Pmc21 AlInN2(010) [wurtzite (10-10)] on Fm-3m MgS(100)
functional: ML-r²SCAN+rVV10 with HSE06 band edges
valence offset (film less substrate): -0.05 eV

Fm-3m CaO(100) on Pna21 BeGeN2(010)
functional: ML-r²SCAN+rVV10 with HSE06 band edges
valence offset (film less substrate): -0.87 eV